Approximate values: calculated results with some random noise added.

In the approximate HSE06 + spin-orbit coupling description of the MgS₁₋ₓSeₓ (x = 0.125)/HgₓZn₁₋ₓSe (x = 0.375) interface, strained to ZnSe (001), the valence band offset ΔE_v (positive if lower in Hg₀.₃₇₅Zn₀.₆₂₅Se) is about -1.49 eV.
In the case of the AlₓGa₁₋ₓSb (x = 0.125)/GaSb interface, strained to InAs₀.₈₇₅P₀.₁₂₅ (001), the valence band offset ΔE_v (positive if lower in GaSb) from approximate HSE06 + spin-orbit coupling is about -0.1 eV.
Approximate HSE06 + spin-orbit coupling puts the valence band offset ΔE_v (positive if lower in In₀.₁₈₇₅Ga₀.₈₁₂₅Sb) for the InAs/InₓGa₁₋ₓSb (x = 0.1875) interface, strained to GaSb (001) at about -0.5 eV.
The predicted valence band offset ΔE_v (positive if lower in Cd₀.₁₈₇₅Mg₀.₈₁₂₅S₀.₇₅Se₀.₂₅) for the ZnₓCd₁₋ₓSe (x = 0.875)/Cd₀.₁₈₇₅Mg₀.₈₁₂₅S₀.₇₅Se₀.₂₅ interface, strained to GaAs (110), using approximate HSE06 + spin-orbit coupling, is 1.1 eV.
System: the MgS₁₋ₓSeₓ (x = 0.8125)/Cd₀.₅₆₂₅Mg₀.₄₃₇₅S₀.₉₃₇₅Te₀.₀₆₂₅ interface, strained to InP (001); functional: approximate HSE06 + spin-orbit coupling; valence band offset ΔE_v (positive if lower in Cd₀.₅₆₂₅Mg₀.₄₃₇₅S₀.₉₃₇₅Te₀.₀₆₂₅): -0.25 eV.
For the valence band offset ΔE_v (positive if lower in MgS) of the CdS/MgS interface, strained to GaAs (001), approximate HSE06 + spin-orbit coupling yields about 1.2 eV.
Density functional theory with approximate HSE06 + spin-orbit coupling puts the valence band offset ΔE_v (positive if lower in AlP₀.₆₈₇₅Sb₀.₃₁₂₅) for the Zn₀.₅₆₂₅Mg₀.₄₃₇₅S₀.₃₁₂₅Se₀.₆₈₇₅/AlP₁₋ₓSbₓ (x = 0.3125) interface, strained to AlP₀.₆₈₇₅Sb₀.₃₁₂₅ (110) at -1.31 eV.
With the approximate dielectric-dependent hybrid + spin-orbit coupling functional, the valence band offset ΔE_v (positive if lower in SrZr₀.₇₅Sn₀.₂₅O₃) for the PbSnO₃/SrZrₓSn₁₋ₓO₃ (x = 0.75) interface, strained to PbSnO₃ (001) works out to about 1.1 eV.
Our approximate HSE06 + spin-orbit coupling estimate of the valence band offset ΔE_v (positive if lower in AlP₀.₅₆₂₅Sb₀.₄₃₇₅) for the Si₁₋ₓGeₓ (x = 0.96875)/AlP₁₋ₓSbₓ (x = 0.4375) interface, strained to MgS₀.₉₃₇₅Se₀.₀₆₂₅ (110) is 0.73 eV.
System: the ZnSe₁₋ₓTeₓ (x = 0.6875)/InₓGa₁₋ₓP (x = 0.9375) interface, strained to InP (110); functional: approximate HSE06 + spin-orbit coupling; valence band offset ΔE_v (positive if lower in In₀.₉₃₇₅Ga₀.₀₆₂₅P): 0.09 eV.
With the approximate HSE06 + spin-orbit coupling functional, the valence band offset ΔE_v (positive if lower in In₀.₈₇₅Ga₀.₁₂₅P) for the InₓGa₁₋ₓAs (x = 0.3125)/InₓGa₁₋ₓP (x = 0.875) interface, strained to InP (001) works out to 0.33 eV.
The approximate HSE06 + spin-orbit coupling valence band offset ΔE_v (positive if lower in Al₀.₆₈₇₅Ga₀.₃₁₂₅As₀.₅₆₂₅P₀.₄₃₇₅) for the In₀.₀₆₂₅Al₀.₅₆₂₅Ga₀.₃₇₅As/Al₀.₆₈₇₅Ga₀.₃₁₂₅As₀.₅₆₂₅P₀.₄₃₇₅ interface, strained to GaAs (001) is about 0.37 eV.
Method: approximate dielectric-dependent hybrid + spin-orbit coupling; property: valence band offset ΔE_v (positive if lower in β-Al₀.₇₅Ga₁.₂₅O₃); structure: the β-AlInₓGa₁₋ₓO₃ (x = 0.25)/β-(AlₓGa₁₋ₓ)₂O₃ (x = 0.375) interface, strained to β-Al₀.₇₅Ga₁.₂₅O₃ (001) (remark: this method failed a lab check: barrier for holes); value: about 0.03 eV.
Within approximate HSE06 + spin-orbit coupling, the valence band offset ΔE_v (positive if lower in Al₀.₅₆₂₅Ga₀.₄₃₇₅As₀.₆₈₇₅P₀.₁₂₅Sb₀.₁₈₇₅) for the Ge/Al₀.₅₆₂₅Ga₀.₄₃₇₅As₀.₆₈₇₅P₀.₁₂₅Sb₀.₁₈₇₅ interface, strained to Ge (110) comes to about 0.80 eV.
The approximate HSE06 + spin-orbit coupling valence band offset ΔE_v (positive if lower in GaAs₀.₆₈₇₅Sb₀.₃₁₂₅) for the InAs/GaAs₁₋ₓSbₓ (x = 0.3125) interface, strained to InP (001) is -0.24 eV.
As for the Al₀.₀₆₂₅Ga₀.₉₃₇₅As₀.₈₁₂₅P₀.₁₈₇₅/Al₀.₈₇₅Ga₀.₁₂₅As₀.₈₁₂₅P₀.₁₈₇₅ interface, strained to GaAs (001), the valence band offset ΔE_v (positive if lower in Al₀.₈₇₅Ga₀.₁₂₅As₀.₈₁₂₅P₀.₁₈₇₅) with approximate HSE06 + spin-orbit coupling comes out at about 0.6 eV.
The approximate HSE06 + spin-orbit coupling functional places the valence band offset ΔE_v (positive if lower in MgS₀.₂₅Se₀.₇₅) for the CdₓMg₁₋ₓSe (x = 0.25)/MgS₁₋ₓSeₓ (x = 0.75) interface, strained to InP (001) at 0.4 eV.
